Every entry in this file is a machine-learned estimate of what the listed functional would return, not a calculated or measured result. Some random noise has been added.

As for the BaGe/Si(001) interface with bismuth substituting for Si (remark: an idealized interface), the segregation energy (energy change on moving the dopant from inside the semiconductor to its most stable interface site) with ML-estimated r²SCAN comes out at about -1.5 eV.
The ML-estimated r²SCAN value of the bulk-to-interface segregation energy for magnesium on a host lattice site sitting between the Ni$_{3}$Ge film and the Ge(111) surface (remark: an idealized interface) is -1.5 eV.
Using ML-estimated HSE06, we find that the complex binding energy (neutral pair from neutral constituents, positive means attraction) for the palladium–tantalum complex (Pd$_{Ge}$–Ta$_{i}$) in zinc blende SiGe (No. 216, ordered alloy phase) is 1.8 eV.
For a defect pair of substitutional copper on the tungsten site and substitutional nitrogen on the selenium site (Cu_W–N_Se) in 2H-tungsten diselenide, we find the ML-estimated HSE06 pair binding energy (neutral defects, energy cost of separating the pair) to be 0.3 eV.
Next is the Bi(0001)-on-Ti-terminated Ti$_{2}$AlN(0001) interface carrying 2.5e14 chlorine atoms per square centimetre (remark: this method has passed no lab check, and failed one on pairs that react), where ML-estimated r2SCAN+rVV10 puts the relaxed separation work at about 1.32 J/m².
The ML-estimated HSE06 prediction for the binding energy of the complex for neutral pair from neutral constituents (positive = bound) of Mn on Si's site next to Pt on Si's site in diamond cubic Si (Fd-3m) is about 1.2 eV.
In ML-estimated r²SCAN, the interfacial work of separation (both surfaces relaxed, impurity retained by the one that binds it more strongly) associated with the Os(0001)/CaF$_{2}$(111) interface with 12.4 atoms/nm² of boron (remark: not checked against measurements) is 0.4 J/m².
Going by ML-estimated HSE06, the association energy (neutral defects, isolated defects minus complex) for the Na–W complex (Na_Si–W_Ge) in zinc-blende SiGe (ordered alloy phase) should be 1.34 eV.
The entry for the RuAl(110)/MgAl$_{2}$O$_{4}$(001) stack with 11.5 atoms/nm² of fluorine between the layers (remark: not checked against measurements) records the ML-estimated r²SCAN interfacial work of separation as 0.20 J/m².
